Estimates, from a fitted model

# ML-estimated bulk modulus B [GPa]; ML-estimated thermal conductivity [W/m·K]; ML-estimated formation enthalpy [eV/atom]
Cr2Ti0.935O4.408F1.49H0.51, 129, 2.79, -2.67
GdPd1.92Pt0.08, 124, 14.2, -0.87
ZnTiF6, 22.0, 3.03, -3.26
Cu3Dy2O18Si6, 100, 3.43, -2.84
Rb1.76Cd0.24Mn2O7, 23.9, 1.30, -1.55
NNd2, 72, 11.0, -1.06
FeInSe (P2_1/c), 54, 1.86, -0.31
Cu2NiPb2Se2O2, 67, 0.93, -0.70
CaFePt (Pnma), 101, 17.0, -0.52
Ge2MgO7Rb4 (P-1), 49.6, 1.23, -2.18
Ba2Ge2InLi, 37.3, 1.08, -0.60
MnNb, 165, 42.5, -0.14
As6Se, 31.6, 5.6, -0.01
H4O6SSr, 40.8, 1.04, -1.75
Cr2O12Si3Sr3, 146, 3.70, -3.13
Ta0.77W0.23, 217, 49.6, -0.05
O4PbRu, 120, 3.08, -1.11
Mg0.5Ba0.5Ni2Al9, 87, 39.6, -0.33
La2B2Ti3O12, 136, 2.18, -3.33
CuN2 (Pa-3), 80, 11.2, 0.52
CCaO6Si2, 84, 2.91, -2.84
As6Nb5, 139, 5.9, -0.70
CaSbCoO, 78, 9.3, -1.50
Ba2Mg0.97Zn0.03Si2O7 (C2/c), 88, 2.00, -3.34
As2AuNiPdPt7, 218, 12.6, -0.18
GdCo0.99Ni0.01O2.968 (Pnma), 182, 5.2, -2.59
ErNiO12Pr3Sn3, 162, 2.08, -2.80
FSSb, 25.7, 1.72, -1.20
Pd2Rh, 212, 84, 0.04
In0.539Nb3Se0.24Te3.76, 76, 1.51, -0.55
C4GeHo4 (P6_3mc), 120, 8.1, -0.61
Ti2AlC0.42N0.58, 159, 29.8, -1.02